ML estimates for real and hypothetical materials (not calculations).

ML-r2SCAN+rVV10 run on C30H16N4 in P-1, (1-10) surface finished: surface energy γ = 0.13 J m⁻²